Approximate values from a learned model for possibly hypothetical materials (not simulated directly):

## monoclinic Ga4BaO7 [C2/c], Ba vacancy migration, ion charge: 2, path: the easiest
ML-HSE06 on a learned potential's paths results
diffusion barrier: 2.93 eV

## trigonal Li14P2S3N6 [P-3]
ML-HSE results
high-frequency relative permittivity: 3.88

## tetragonal AlIrNiTa [I-4m2]
ML-r²SCAN results
average linear thermal expansivity at T = 300 K: 7.3 10⁻⁶/K

## amorphous SiO2/HfO2 with a mixed-oxide dipole layer (50% Dy, 50% Ge)
ML-r²SCAN results
remark: a learned potential made the glass; this method failed a lab check; the HfO2 is largely crystalline
threshold voltage shift: -0.199 V

## glassy S-Nb-Se (26 at.% Nb and 18 at.% Se, balance S)
ML-r²SCAN+rVV10 results
remark: a learned potential made the glass
mass density (ρ): 3.72 g/cc

## tetragonal RuSrH8 (103) [I41/acd]
ML-r²SCAN+rVV10 results
ionization potential: 5.85 eV

## cubic Hf4InCuS8 [F-43m]
ML-r²SCAN results
remark: without LO-TO splitting
top zone-centre optical mode: 355 cm⁻¹

## tetragonal NiCo2Nb2Zr4Ge3 [P4/mmm]
ML-r²SCAN results
ΔH_f: -0.56 eV atom⁻¹

## amorphous Si59Mg25Ta16 oxynitride with 23% N
an ML model of a learned potential results
mass density (ρ): 3.68 g/cc

## Fm-3m La(111) on P213 RuSi(110)
ML-r²SCAN+rVV10 with HSE06 band edges results
remark: this method failed a lab check
Φ_Bn: 0.45 eV

## Ge2Sb2Te5(0001) [P-3m1] on Zr3Al3C5(0001) [P63/mmc]
ML-r²SCAN+rVV10 results
remark: this method failed a lab check
work of separation W_sep: 1.39 J m-2

## orthorhombic WIr3Li12F28 [Immm]
ML-r²SCAN results
ΔH_f: -2.65 eV atom⁻¹

## tetragonal InMgGe2 [P4/mmm]
ML-r²SCAN results
compression modulus: 57 GPa

## tetragonal Ga2Co5As [I4/mcm]
ML-r²SCAN results
ΔH_f: -0.03 eV atom⁻¹

## film of NbP(001) [I41md] on BaMg2Sb2(10-11) [P-3m1]
ML-r²SCAN+rVV10 with HSE06 band edges results
remark: this method failed a lab check
Φ_Bn: 0.18 eV

## KNbO3/Sr0.5Pb0.5Zr0.25Sn0.75O3 heterojunction on PrScO3(001)
an ML model of a dielectric-dependent hybrid+SOC results
remark: this method failed a lab check
valence band offset of the first layer with respect to the second layer: -0.43 eV

## monoclinic Rb3BaO10 (010) [P21/c]
ML-r²SCAN results
E_surf: 0.23 J m-2

## monoclinic yttrium oxide [C2/m], point defect Bi_Y
ML-r²SCAN with HSE06 band edges results
remark: further charges may be stable
donor level (+/0) above E_v: 1.63 eV

## KTa0.75Sb0.25O3/NaSbO3 heterojunction on La0.5Bi0.5AlO3(001)
an ML model of a dielectric-dependent hybrid+SOC results
remark: this method failed a lab check
conduction band offset of the second layer with respect to the first layer: -0.98 eV

## SmSF(001) [P4/nmm] on GeO2(10-10) [P3221], coincidence cell 2
ML-r²SCAN+rVV10 results
remark: this method failed a lab check
work of separation W_sep: 1.60 J m-2

## Ca2OCl2 [R-3m]
ML-HSE06, on the structure from r²SCAN+rVV10 results
ion-clamped dielectric constant from the HSE06 hybrid functional: 2.94

## trigonal PaAlGeO6 [P-31c], point defect Li_Pa
ML-r²SCAN with HSE06 band edges results
remark: further charges may be stable
acceptor level (0/−) above E_v: 1.12 eV

## crystalline Hf3Ta on a HfO2 substrate, with 7 O/nm² at the interface
ML-r²SCAN results
remark: a learned potential made the glass
work per unit area to separate the interface without relaxation: 2.86 J m-2

## ZrZn on a HfO2 substrate
ML-r²SCAN results
remark: a learned potential made the glass
work per unit area to separate the interface without relaxation: 2.75 J m-2

## largely disordered Al3Au on an Al2O3 substrate
ML-r²SCAN results
remark: a learned potential made the glass
work per unit area to separate the interface without relaxation: 1.99 J m-2

## glassy tantalum silicon aluminum oxide (Ta0.78Si0.15Al0.07O2.355)
ML-r²SCAN+rVV10 results
remark: a learned potential made the glass
E-modulus: 86 GPa

## orthorhombic Zn5Pd6Ni [Cmmm]
ML-r²SCAN results
plasma energy ħω_p: 4.42 eV

## glassy B-Zr-Nb (41 at.% Zr and 16 at.% Nb, balance B)
ML-r²SCAN results
remark: a learned potential made the glass
energy of formation ΔE_f: -0.36 eV atom⁻¹

## TiAl(110) [P4/mmm] on CaGe2O5(10-1) [P-1]
ML-r²SCAN+rVV10 results
remark: this method failed a lab check
work of separation W_sep: 2.71 J m-2

## AlMo on a SiO2 substrate
ML-r²SCAN results
remark: a learned potential made the glass; this method failed a lab check
effective work function of the metal on the dielectric: 3.97 eV

## Cu6Sn5(110) [C2/c] on Ir4Si5(001) [P21/m]
ML-r²SCAN+rVV10 results
remark: this method failed a lab check
work of separation W_sep: 2.42 J m-2

## monoclinic AgCl·2H2O [P21/c], point defect Cl_i
ML-HSE results
remark: further charges may be stable
donor level (+/0) above E_v: 1.25 eV